# Machine-learning estimates for materials that may not exist (not simulated directly)

Q: What does ML-DFT (r2SCAN) give for Sn2Zn4Zr3 [C2/m, No. 12]?
A: The plasma frequency is 2.86 eV.

Q: What does ML-DFT (r2SCAN) give for Sc2Sn [P4/nmm, No. 129]?
A: The plasma frequency is 2.24 eV.

Q: What does ML-r2SCAN+rVV10 give for C26H22N6 [P-1, No. 2]?
A: The formation energy is 0.05 eV/atom.

Q: What does ML-r2SCAN+rVV10 give for amorphous Al65B21P14 oxide (remark: a learned potential made the glass)?
A: The density is 2.75 g/cm³.

Task: estimate the ML-DFT (r2SCAN) result for Ca2N on 4H-SiC(0001).
Answer: interface energy 1.16 J/m²

Task: estimate the ML-r2SCAN+rVV10 result for monolayer PtSe2 on ZrN(100).
Answer: unrelaxed work of separation 1.64 J/m²

Q: What does ML-r2SCAN+U give for CaMg2NiO8Sc2 [P42/m, No. 84]?
A: The electron effective mass is 1.52 m_e.

Task: estimate the ML-r2SCAN with hybrid band edges result for amorphous La0.8Zr0.2O1.6/InAs (remark: a learned potential made the glass; this method failed a lab check).
Answer: electron barrier 3.35 eV

Task: estimate the ML-DFT (r2SCAN) result for BaGe8O24RaZn6 [I4cm, No. 108].
Answer: formation energy -1.92 eV/atom

Q: What does ML-DFT-PBEsol give for HfNbSc [P4/nmm, No. 129]?
A: The bulk modulus is 92 GPa.

Task: estimate the ML-r2SCAN+rVV10 result for P63/mmc Ti2AlC(0001) on Pm-3m LaAlO3(110) (remark: this method failed a lab check).
Answer: work of separation 2.60 J/m²

Q: What does ML-DFT (r2SCAN) give for amorphous silicon lanthanum aluminum oxide (La/(Si+La+Al) = 0.12, Al/(Si+La+Al) = 0.11) (remark: a learned potential made the glass)?
A: The formation energy is -3.03 eV/atom.

Task: estimate the ML-DFT (r2SCAN) result for Ag47IS24 [P2/m, No. 10].
Answer: shear modulus 10.2 GPa

Task: estimate the ML-DFT (r2SCAN) result for Se2SrZn [Pnma, No. 62].
Answer: hole mass 0.78 m_e

Task: estimate the ML-hybrid DFT (HSE06) result for a-Si–Sb–S (25 at.% Si, 20 at.% Sb and 55 at.% S) (remark: a learned potential made the glass).
Answer: predicted gap without tail states 2.57 eV

Q: What does ML-DFT (r2SCAN) give for Fe–Zr–B metallic glass (56 at.% Fe, 9 at.% Zr and 35 at.% B) (remark: a learned potential made the glass; the modulus is about 15% above a fully relaxed glass's)?
A: The Young's modulus is 195 GPa.